Machine-learning estimates, not calculations

[surrogate HSE06] hexagonal GaN, Cd on Ga's site next to interstitial N: binding energy (positive if they attract) (Cd_Ga(-1) + N_i(0) → Cd_Ga–N_i(-1)) = 0.18 eV
[ML-estimated HSE06] silicon, Pt interstitial [+1]: migration barrier = 0.36 eV
[ML-estimated HSE06] wurtzite AlN, C_Al-Ca_Al complex: pair binding energy (C_Al(-3) + Ca_Al(-1) → C_Al–Ca_Al(-4)) = -0.57 eV
[surrogate HSE06] zinc-blende InP, 1NN complex of the H interstitial with a single F atom replacing P (remark: shallow levels aren't counted): depth of the +3/+1 level below the CBM = 1.1 eV
[ML-estimated HSE06] bixbyite In2O3 (space group Ia-3), Be in place of one In atom paired with substitutional Te on the O sublattice: fixed-charge binding energy for Be_In(+1) + Te_O(+4) → Be_In–Te_O(+5) = 4.09 eV
[ML-estimated r2SCAN] rhombohedral YOF, Ca_Y–V_Y complex in the -4 charge state: migration barrier = 2.86 eV
[estimated HSE06] 3C-SiC, substitutional Se on the Si site directly beside Be occupying one Si site: binding energy with the Fermi level at the valence band's top = 0.72 eV
[ML-estimated HSE06] monoclinic HfO2, Se on O's site next to Zr on Hf's site: binding energy (positive if they attract) (between neutral defects) = 0.06 eV
[surrogate HSE06] rhombohedral perovskite LaAlO3, missing lanthanum atom beside gallium on the lanthanum site (remark: shallow levels aren't counted): energy of the -2/-3 transition above the valence band top = 0.92 eV
[ML-HSE06] zinc-blende SiGe (space group F-43m), Be substituting for Ge and O at a site normally held by Ge on neighbouring sites, an ordered alloy (remark: shallow levels aren't counted): transition level above valence band (-1/-2) = 0.92 eV
[ML-predicted r2SCAN] GeO2 (space group P42/mnm), N migration by the interstitial mechanism, rutile, charge +3: migration barrier = 1.09 eV
[estimated r2SCAN] GaAs (space group F-43m), scandium migration by the interstitial mechanism, zinc-blende, charge +1: activation energy for migration = 1.36 eV
[ML-estimated HSE06] MgO, vacancy-assisted I on O sites (with V_O) in charge state -1, rock-salt: hopping barrier for long-range diffusion = 5 eV
[ML-predicted HSE06] monoclinic ZrO2 (space group P21/c), Hf on the Zr sublattice and the Cl-on-O substitution side by side: Fermi-level-dependent binding energy at the conduction band's bottom = 0.16 eV
[ML-HSE06] HfZrO4 (space group Pc), complex of Ca substituting for Zr and a H atom at an interstitial site, an ordered alloy: binding energy of the complex formed via Ca_Zr(-2) + H_i(-1) → Ca_Zr–H_i(-3) = 0.15 eV
[ML-estimated HSE06] diamond-cubic Ge (space group Fd-3m), As substituting for Ge immediately neighbouring a single F atom replacing Ge (remark: shallow levels aren't counted): location of ε(+2/+1) above the valence band edge = 0.19 eV